Surrogate-model predictions

formula  symmetry  case  functional  remark  result
HfZrO4  Pc  nearest-neighbour configuration of Al occupying one Zr site and a single Lu atom replacing Zr, an ordered alloy  surrogate HSE06  shallow levels aren't counted  ε(0/-2) referenced to the valence band edge 1.45 eV
3C-SiC  F-43m  Pt on C's site next to vanadium (V, which isn't a vacancy) on Si's site  ML-predicted DFT-HSE06  shallow levels aren't counted  transition level above valence band (+2/+1) 0.42 eV
α-quartz SiO2  P3221  N at an O site paired with the Si vacancy  ML-estimated HSE06  shallow levels aren't counted  charge transition level (-1/-3) below the conduction band minimum 2.39 eV
orthorhombic Si2N2O  -  Te on O's site next to interstitial H  estimated HSE06  -  energy lowering upon pairing, Te_O(0) + H_i(+1) → Te_O–H_i(+1) 0.72 eV
zinc-blende BN  -  one P atom in place of a host B atom as a nearest neighbour of Se on the N sublattice  surrogate HSE06  shallow levels aren't counted  E(+3/+1) − E_VBM 2.92 eV
rutile SnO2  -  I_O–V_O complex in charge state +1  surrogate r2SCAN  -  migration barrier 3.18 eV
zircon, ZrSiO4  -  Be_i-F_i pair  ML-HSE06  shallow levels aren't counted  thermodynamic +1/-1 level above the valence band 5.42 eV
ZnS  F-43m  tungsten migration by the vacancy mechanism, zinc-blende, on Zn's site, paired with a vacancy of Zn, charge +2  ML-predicted HSE06  -  migration barrier 2.11 eV
polar orthorhombic HfO2  -  extra Co atom between lattice sites directly beside Sr occupying one Hf site  ML-predicted HSE06  -  complex binding energy for total charge -3 0.23 eV
InGaZnO4  P2/m  nearest-neighbor pair of an O interstitial and a Mg_Zn substitution, an ordered alloy  ML-predicted HSE06  shallow levels aren't counted  0/-2 charge-state transition energy above the VBM 2.69 eV
gallium mononitride (GaN)  -  manganese substitutional on gallium complexed with interstitial vanadium  estimated HSE06  shallow levels aren't counted  charge-state transition level (+1/0) referenced to the VBM 2.63 eV
rock-salt MgO  -  Ti_Mg-Fe_i complex  ML-estimated HSE06  shallow levels aren't counted  transition level above valence band (+4/+3) 1.91 eV
zinc-blende AlAs  -  Na_Al-V_Al pair  estimated HSE06  -  fixed-charge binding energy (q = -2) 0.61 eV
sphalerite ZnSe  -  Be on the Zn sublattice adjacent to one Ni atom in place of a host Zn atom  ML-HSE06  shallow levels aren't counted  transition level above valence band (0/-1) 1.83 eV
β-Si3N4  -  As_N-Na_Si complex  ML-estimated HSE06  -  binding energy (positive if they attract) (Fermi level at mid-gap) 1.57 eV
ZB InP  -  iron replacing an indium atom next to a Ti_In substitution  surrogate HSE06  -  pair binding energy for a Fermi level at mid-gap 0.3 eV
2H-WS2  P63/mmc  Fe_i interstitial beside Nb in place of one W atom  estimated HSE06  -  complex binding energy, Nb_W(-1) + Fe_i(+1) → Nb_W–Fe_i(0) 0.61 eV
CaF2  Fm-3m  one P atom in place of a host Ca atom directly beside one Be atom in place of a host Ca atom  ML-estimated HSE06  -  binding energy (positive if they attract) (between neutral defects) 0.92 eV
wurtzite ZnO  -  substitutional Mg on the Zn site and the F_i defect side by side  ML-estimated HSE06  -  equilibrium binding energy at the conduction band's bottom 0.3 eV
fluorite CeO2  -  vacant Ce site next to the V_Ce defect  surrogate HSE06  -  neutral-state association energy 1.33 eV
bulk 2H-MoS2  -  one La atom in place of a host Mo atom adjacent to one C atom in place of a host S atom  ML-estimated HSE06  -  fixed-charge binding energy (q = -1) 0.67 eV
cuprite Cu2O  -  sulfur replacing an oxygen atom paired with the copper vacancy  estimated HSE06  shallow levels aren't counted  charge transition level (0/-1) below the conduction band minimum 0.89 eV
w-AlN  -  complex of the Cl_N substitutional defect and the Y-on-Al substitution at nearest-neighbour separation  ML-predicted HSE06  shallow levels aren't counted  ε(+2/+1) referenced to the valence band edge 4.6 eV
β-Ga2O3  C2/m  Li replacing a Ga atom paired with a Ta atom occupying a Ga site  ML-predicted HSE06  -  fixed-charge binding energy for Li_Ga(-1) + Ta_Ga(+2) → Li_Ga–Ta_Ga(+1) 1.33 eV
anatase TiO2  -  Pd interstitial carrying total charge +3  ML-r2SCAN  -  energy barrier for diffusion (excluding formation) 1.21 eV
A-type La2O3  -  Cd on La's site next to Sc on La's site  surrogate HSE06  -  energy gain upon Cd_La(-1) + Sc_La(0) → Cd_La–Sc_La(-1) 0.21 eV
2H-WSe2  P63/mmc  rhenium substituting for tungsten beside a hafnium atom occupying a tungsten site  ML-HSE06  -  energy released by the reaction Hf_W(-1) + Re_W(+1) → Hf_W–Re_W(0) 0.52 eV
alpha-quartz GeO2  P3121  Sc_Ge-Li_i pair  surrogate HSE06  -  binding energy for Sc_Ge(0) + Li_i(+1) → Sc_Ge–Li_i(+1) 0.53 eV
BAs  F-43m  Zr_B–V_B pair carrying total charge +1, zinc-blende  ML-HSE06  -  migration enthalpy 4.3 eV
diamond (C)  -  nearest-neighbour pair of one As atom in place of a host C atom and the Fe interstitial  surrogate HSE06  shallow levels aren't counted  E(0/-1) − E_VBM 4.66 eV
bixbyite In$_2$O$_3$  -  defect pair of the vanadium interstitial and Mg substituting for In  estimated HSE06  -  pair binding energy (positive = bound) for Mg$_\text{In}$′ + vanadium$_\text{i}^{••}$ → (Mg$_\text{In}$–vanadium$_\text{i}$)$^{•}$ 1.3 eV
diamond cubic Si  Fd-3m  complex of a Cu interstitial and an O atom at an interstitial site  surrogate HSE06  -  equilibrium binding energy at the valence band's top 0.28 eV